Surrogate-model predictions

film of As2Te3(001) on Ca3BN3(110) by ML-r²SCAN+rVV10 -> work of separation (WoS) 0.68 J m⁻²
Ru(0001) bonded to TiSi-terminated Ti5Si3(10−11) (Mn5Si3 type) by ML-r²SCAN+rVV10 (remark: this method has passed no lab check, and failed one on pairs that react) -> interfacial cleavage energy 4.56 J m⁻²
film of CoSi2(111) on V3Si(100) by ML-r²SCAN+rVV10 -> work of separation (WoS) 4.04 J m⁻²
film of Nb2GaC(0001) on Co2MnGe(111) by ML-r²SCAN+rVV10 -> work of separation (WoS) 5.19 J m⁻²